formula & theory & remark & interfacial cleavage energy [J/m2] \\
\hline
Pb(111) on a Ta-terminated ε-TaN-structured TaN(0001) substrate & ML-r²SCAN+rVV10 & this method failed a lab check & 3.08 \\
Pt$_{3}$Sn(111) on a KBr(001) substrate & ML-r²SCAN+rVV10 & this method failed a lab check & 0.45 \\
In(101) on a LiCl(110) substrate & ML-r²SCAN+rVV10 & this method failed a lab check & 0.30 \\
Os(0001) on SrSnO3(001) (orthorhombic perovskite structure) & ML-r²SCAN+rVV10 & this method failed a lab check & 2.26 \\
Al$_{3}$Sc(111) on a TiAl-terminated Ti$_{3}$AlC(001) substrate & ML-r²SCAN+rVV10 & this method failed a lab check & 2.47 \\
RuAl(110) on ReB2(10−10) (rhenium diboride structure) & ML-r²SCAN+rVV10 & this method failed a lab check & 4.85 \\
Ir(001) on a MgSiN$_{2}$(010) substrate & ML-r²SCAN+rVV10 & this method failed a lab check & 2.71 \\
Sb(0001) on a MgAl$_{2}$O$_{4}$(001) substrate & ML-r²SCAN+rVV10 & this method failed a lab check & 0.31 \\
Li(110) on a BaSO$_{4}$(001) substrate & ML-r²SCAN+rVV10 & this method failed a lab check & 0.51 \\
Pb(111) on a MoC(10$\bar{1}$0) substrate & ML-r²SCAN+rVV10 & this method failed a lab check & 1.66 \\
TiAl(101) on an α-cristobalite-structured SiO$_{2}$(111) substrate & ML-r²SCAN+rVV10 & this method failed a lab check & 1.14 \\
Au(001) on TaC(110) (rock salt structure) & ML-r²SCAN+rVV10 & this method failed a lab check & 3.03 \\
Sc(0001) on a B-terminated ScB$_{2}$(11$\bar{2}$1) substrate & ML-r²SCAN+rVV10 & this method failed a lab check & 4.77 \\
Al$_{3}$Sc(111) on a MgO(001) substrate & ML-r²SCAN+rVV10 & this method failed a lab check & 0.63 \\
K(110) on Mo2N(100) (anti-anatase structure) & ML-r²SCAN+rVV10 & this method failed a lab check & 0.89 \\
Cd(0001) on a ZrSiO$_{4}$(101) substrate & ML-r²SCAN+rVV10 & this method failed a lab check & 0.79 \\
Al(001) on a NaTaO$_{3}$(001) substrate & ML-r²SCAN+rVV10 & this method failed a lab check & 1.14 \\
Zn(0001) on a PbWO$_{4}$(101) substrate & ML-r²SCAN+rVV10 & this method failed a lab check & 0.45 \\
Li(110) on a MgO(001) substrate & ML-r²SCAN+rVV10 & this method failed a lab check & 0.59 \\
Ag(001) on NaTaO3(120) (orthorhombic perovskite structure) & ML-r²SCAN+rVV10 & this method failed a lab check & 0.49 \\
Ni(001) on a Si-terminated W$_{5}$Si$_{3}$(110) substrate & ML-r²SCAN+rVV10 & this method failed a lab check & 4.25 \\
NiAl(110) on BaO-ended BaZrO3(001) (cubic perovskite structure) & ML-r²SCAN+rVV10 & this method failed a lab check & 0.97 \\
Ni(001) on a MgWO$_{4}$(010) substrate & ML-r²SCAN+rVV10 & this method failed a lab check & 1.04 \\
Rh(111) on a C49-structured TiSi$_{2}$(111) substrate & ML-r²SCAN+rVV10 & this method failed a lab check & 4.64 \\
Al(111) on a Ti-terminated PbTiO$_{3}$(100) substrate & ML-r²SCAN+rVV10 & this method failed a lab check & 1.27 \\
Zr(0001) on C(0001) (graphite structure) & ML-r²SCAN+rVV10 & this method failed a lab check & 1.86 \\
Ru(0001) on CoSi(110) (FeSi structure) & ML-r²SCAN+rVV10 & this method failed a lab check & 4.27 \\
Pd(111) on a NiSi(011) substrate & ML-r²SCAN+rVV10 & this method failed a lab check & 4.02 \\
Au(111) on a Sr-terminated SrVO$_{3}$(001) substrate & ML-r²SCAN+rVV10 & this method failed a lab check & 1.22 \\
Pb(001) on a ZrSi(210) substrate & ML-r²SCAN+rVV10 & this method failed a lab check & 1.24 \\
Pb(111) on a W$_{5}$Si$_{3}$(101) substrate & ML-r²SCAN+rVV10 & this method failed a lab check & 1.82 \\
V(110) on Al-ended Ta2AlC(0001) (211 MAX structure) & ML-r²SCAN+rVV10 & this method failed a lab check & 4.34 \\